* lanthanum palladium antimonide LaPd2Sb2 (No. 18): ML-r2SCAN Im(ε) at 633 nm 16.0
* yttrium rhodium arsenide Y3Rh7As4 (No. 12): ML-r2SCAN Im(ε) at 633 nm 21.5
* calcium zirconium titanium phosphide Ca2ZrTiP4 (No. 10): ML-r2SCAN Im(ε) at 633 nm 12.3
* intermetallic MnNiMoSc (No. 216): ML-r2SCAN Im(ε) at 633 nm 24.3
* Y3NiGeAuZn3 (No. 174): ML-r2SCAN Im(ε) at 633 nm 21.3
* Ca7Bi (Fm-3m): ML-r2SCAN Im(ε) at 633 nm 10.0
* La6Sn2AsS3 (No. 12): ML-r2SCAN+rVV10 Im(ε) at 633 nm 7.9
* intermetallic ScZrIrZn (No. 216): ML-r2SCAN Im(ε) at 633 nm 12.3
* intermetallic TiVAg2 (No. 123): ML-r2SCAN Im(ε) at 633 nm 21.8
* Cr2AsP (No. 107): ML-r2SCAN Im(ε) at 633 nm 16.9
* intermetallic TiPdCuGa (No. 216): ML-r2SCAN Im(ε) at 633 nm 13.9
* YbHfZrIr2 (I-4m2): ML-r2SCAN Im(ε) at 633 nm 16.1